Estimated by a model fitted to DFT

ML-predicted r2SCAN+rVV10 run on P6₃/mmc Nb₄AlC₃ (0001)/Pn3̄m SiC₂N₄ (111) (remark: this method failed a lab check: work of separation) finished: work of separation = 1.99 J/m²
ML-predicted r2SCAN+rVV10 run on I4/mmm VNi₃ (101)/P6₃/mcm Hf₅Al₃N (101̄1) finished: work of separation = 4.7 J/m²
ML-predicted r2SCAN+rVV10 run on Pm-3m NbRh3(110) on Fm-3m BaF2(110) (remark: this method failed a lab check: work of separation) finished: work of separation = 0.9 J/m²
ML-predicted r2SCAN+rVV10 run on P6₃/mcm Y₅Ge₃ (101̄0)/I4/mcm copper dialuminide (110) finished: work of separation = 2.4 J/m²
ML-predicted r2SCAN+rVV10 run on Pnnm calcium bromide (010)/I4/m barium calcium tungstate (110) finished: work of separation = 0.5 J/m²
ML-predicted r2SCAN+rVV10 run on I4/mmm bismuth oxytelluride (103)/F4̄3m copper(I) iodide (110) finished: work of separation = 0.49 J/m²
ML-predicted r2SCAN+rVV10 run on Pm3̄m ruthenium aluminide (110)/R3̄c gallium fluoride (011̄2) (remark: this method failed a lab check: work of separation) finished: work of separation = 0.72 J/m²
ML-predicted r2SCAN+rVV10 run on P6₃/mmc AlTi₄N₃ (0001)/C2/m manganese phosphorus trisulfide (001) (remark: this method failed a lab check: work of separation) finished: work of separation = 3.3 J/m²
ML-predicted r2SCAN+rVV10 run on Fdd2 silver(III) oxide (010)/Fm3̄m lead sulfide (110) finished: work of separation = 1.49 J/m²
ML-predicted r2SCAN+rVV10 run on P6₃/mmc dysprosium (101̄1)/P6₃/mmc magnesium (0001) finished: work of separation = 1.67 J/m²
ML-predicted r2SCAN+rVV10 run on Fm3̄m thorium monophosphide (100)/Im3̄m molybdenum (100) finished: work of separation = 3.07 J/m²
ML-predicted r2SCAN+rVV10 run on I4/mmm zirconium dihydride (101)/P3̄m1 MgAl₂C₂ (0001) (remark: this method failed a lab check: work of separation) finished: work of separation = 2.47 J/m²